Surrogate-model predictions

- 4H-SiC [P6_3mc], K–Be defect pair (K_i–Be_Si): ML-DFT-HSE06 (remark: shallow levels aren't counted) transition level ε(0/-) measured from the VBM 0.61 eV